These notes report only estimates from a machine-learned model of what the named methods would give, not calculations or measurements. Some random noise has been added.

ML-estimated HSE06 hybrid DFT | a single Ta interstitial attached to a complex of one vacancy and one Al on adjoining lattice sites in diamond cubic Si (Fd-3m) | trap binding energy (last interstitial only, all species neutral, positive if trapped) | about 2.7 eV
The entry for a chlorine–sulfur defect pair (Cl_i–S_i) in silicon records the ML-estimated HSE06 hybrid DFT association energy (positive if bound) for neutral defects as 0.3 eV.
The bulk-to-interface segregation energy for Se occupying one Si site in the interfacial region of Li (bcc)/SiGe(100) (remark: an idealized interface), according to ML-estimated r2SCAN meta-GGA, is -2.8 eV.
At the ML-estimated HSE06 hybrid DFT level, the pair binding energy for neutral pair from neutral constituents (isolated defects minus complex) for an arsenic dopant on an aluminum site adjacent to a lanthanum dopant on an aluminum site in alpha-aluminum oxide is about 0.5 eV.
In ML-estimated r2SCAN meta-GGA, the best-site segregation energy (interface minus semiconductor interior) associated with the Sn_Si substitutional defect placed at the NbNi3 (relaxed from COD 1522733)-on-Si(100) interface (remark: an idealized interface) is about -0.06 eV.
Method: ML-estimated r²SCAN+rVV10; property: work of separation after relaxation; structure: Au(111) on MgWO4(010) (wolframite type) with 1.4e15 atoms/cm² of S trapped beneath the film (remark: this method failed a lab check: a work of adhesion's change between two substrates); value: 0.48 J m-2.
Our ML-estimated r2SCAN meta-GGA estimate of the segregation energy (final minus initial energy as the dopant leaves the semiconductor interior for the best interface site) for the C-on-Si substitution placed at the TaS2 (relaxed from COD 9007815)-on-Si(100) interface (remark: an idealized interface) is about -0.7 eV.
ML-estimated HSE06 hybrid DFT pair binding energy (neutral pair from neutral constituents, positive if bound) for a complex of an interstitial chlorine atom and an interstitial ruthenium atom in rhombohedral LaAlO₃: 3.5 eV.
Result for the Pt3Sn(111)/V-ended VB2(0001) (aluminium diboride type) junction incorporating B at a dose of 6.0e14 cm^-2 (remark: not checked against measurements), ML-estimated r2SCAN meta-GGA level, relaxed work of separation (cost per unit area of detaching the film, with the impurity on the more favourable face): about 4.32 J m-2.
[ML-estimated HSE06 hybrid DFT] The binding energy E_b for neutral defects (positive = bound) for a pair made of bromine at a substitutional site and sulfur at a substitutional site in diamond-cubic germanium is about 2.1 eV.
The predicted segregation energy (dopant energy at the best interface site minus that inside the semiconductor) for a single H interstitial at the junction of a-AlO1.29N0.14 and Si(100) (remark: an idealized interface; a learned potential made the glass), using ML-estimated r2SCAN meta-GGA, is -1.1 eV.
Modelling an interstitial Co atom at the interface that Si(100) forms with La2Ni3 (remark: an idealized interface) with ML-estimated r2SCAN meta-GGA, one finds that the interfacial segregation energy (energy at the preferred interface site, taking the semiconductor interior as zero) is -2.4 eV.
The ML-estimated r2SCAN meta-GGA result for the segregation energy (minimum dopant energy over interface sites minus its energy within the semiconductor) of an interstitial Ru atom in the interfacial region of BeAu (relaxed from COD 1510595)/Si(111) (remark: an idealized interface) is about -2.3 eV.
For the In(101)/MgF2(110) (rutile type) interface after the addition of 0.91 ML of B (remark: not checked against measurements), we find the ML-estimated r2SCAN meta-GGA relaxed film-substrate work of separation to be 0.4 J m-2.
ML-estimated r2SCAN meta-GGA | Te on the Ge sublattice placed at the Yb3Ge5-on-Ge(111) interface (remark: an idealized interface) | segregation energy (dopant energy at the best interface site minus that inside the semiconductor) | about -1.67 eV
